Learned estimates of DFT results for real and hypothetical materials

Crystal & Space group & Method & Remark & Result \\
\hline
AmO$_{12}$SbSi$_{2}$W$_{2}$ & I4$_{1}$/a & ML-DFT (r2SCAN) & - & electron effective mass m$_{e}$* along the c direction 12.9 m_0 \\
FeHf15(CO2)8O16 & P1 & ML-DFT (r2SCAN) & - & atomic volume 11.7 Å³/atom \\
Nb$_{2}$Si$_{6}$V & P4$_{2}$/mnm & ML-DFT (r2SCAN) & - & width of the energy range where the principal components of Re ε differ in sign 0.000 eV \\
DyCo3Si & P4/nmm & ML-DFT (r2SCAN) & 4f moments left out & largest local moment 1.70 μB \\
cubic KRb2AsF6 & Fm-3m, No. 225 & ML-DFT (r2SCAN) & - & estimated volume deformation potential of the minimum direct band gap 0.06 eV \\
Pr2NiGaO6 & Cmcm & ML-r²SCAN+U & 4f moments left out & magnon bandwidth 94 meV \\
La2ScIr4Au3 & P-4m2 & ML-DFT (r2SCAN) & - & DOS at E$_{F}$ with SOC 0.382 per eV per atom \\
Nb$_{2}$Si$_{2}$Zr & P4/mbm & ML-DFT (r2SCAN) & - & v$_{F}$,rms 4.37 ×10⁵ m/s \\
Pt$_{4}$Ta$_{3}$W & P4/mmm & ML-DFT (r2SCAN) & - & interband part of Im ε(ω) at a photon energy of 1.5 eV 31.7 \\
C$_{13}$H$_{8}$AgF$_{3}$N$_{2}$O$_{3}$S$_{2}$ & P$\bar{1}$ & ML-r²SCAN+rVV10 shifted to the HSE06 gap & - & estimated absorption onset relative to the band gap 0.084 eV \\
Ta3GeH3N7O4 & P-1 & ML-r²SCAN + SOC & - & spin-splitting coefficient α$_{CB}$ 0.0000 eV Å \\
InNbRu$_{2}$ (110) surface & Fm$\bar{3}$m & ML-DFT (r2SCAN) & - & direction-averaged surface stress (tensile positive) 3.26 N/m \\
AgCdO$_{4}$P & Cm & ML-DFT (r2SCAN) & - & electron polaron stabilization energy 108 meV \\
GeHfNi$_{2}$O$_{6}$ & R3 & ML-r²SCAN+U & - & energy difference from the first conduction band to the next with the same spin 0.06 eV \\
CrMgO$_{3}$ & P$\bar{1}$ & ML-r²SCAN+U & - & F$_{vib}$(50 K) 77.4 meV/atom \\
Ca7C3 & C2/m & ML-DFT (r2SCAN) & - & unscreened Drude plasma energy 2.04 eV \\